Machine-learning estimates, not calculations

When an Ag (001)/TiAl-terminated Ti3AlC (111) stack is calculated with ML-r²SCAN+rVV10 (remark: this method has passed no lab check, and failed one on pairs that react), the work of separation (WoS) is 2.83 J m-2.
We ran ML-r²SCAN+rVV10 on a film of orthorhombic Cu3Sn (100) on hexagonal LiO (0001) (remark: this method failed a lab check: work of separation) and found that its work of interfacial separation is 0.99 J m-2.